Calculated results with some random noise added

We ran approximate hybrid DFT (HSE06) on a pair made of a Zn atom occupying a Ga lattice site and a N atom occupying an O lattice site in monoclinic Ga2O3 and found that its pairing energy (energy cost of separating the pair) for n-type limit, E_F = E_c is -0.26 eV. When a pair made of a Ta atom occupying a Zr lattice site and a N atom occupying an O lattice site in baddeleyite (ZrO2) is calculated with approximate hybrid DFT (HSE06), the pairing energy (energy cost of separating the pair) for (N_O-Ta_Zr)′ formed from N_O′ + Ta_Zr^{×} is 0.21 eV. We ran approximate hybrid DFT (HSE06) on Ca on Ga's site next to a vacancy of Ga in wurtzite GaN (P63mc) (remark: the host may rearrange around Ca_Ga–v_Ga(0); Ca_Ga–v_Ga can rearrange into a lower defect) and found that its pairing energy (energy cost of separating the pair) for neutral pair from neutral constituents is 1.98 eV. We ran approximate hybrid DFT (HSE06) on a pair made of a Sr atom occupying a Hf lattice site and a C atom occupying an O lattice site in ordered Hf0.5Zr0.5O2 (#7) (ordered mixed crystal) and found that its pairing energy (energy cost of separating the pair) for (C_O-Sr_Hf)′ formed from C_O^{•} + Sr_Hf′′ is 1.33 eV. When interstitial Cu in monoclinic HfO2 (P21/c) is calculated with approximate hybrid DFT (HSE06), the transition level ε(+2/+3) measured down from the CBM is 4.81 eV. We ran approximate hybrid DFT (HSE06) on a pair made of a Zr atom occupying an Al lattice site and a Mg atom occupying an Al lattice site in α-Al2O3 (#167) and found that its transition level ε(0/+1) measured from the VBM is 0.37 eV. We ran approximate hybrid DFT (HSE06) on a pair made of the H interstitial and the F interstitial in low quartz (SiO2) (remark: F_i(+1) can rearrange into a lower defect; F_i can rearrange into a lower defect) and found that its pairing energy (energy cost of separating the pair) for p-type limit, E_F = E_v is -0.21 eV. We ran approximate hybrid DFT (HSE06) on C on Si's site next to a vacancy of Si in beta-Si3N4 (P63/m) (remark: the host may rearrange around C_Si–v_Si(-1); C_Si–v_Si can rearrange into a lower defect) and found that its transition level ε(-1/0) measured from the VBM is 1.52 eV.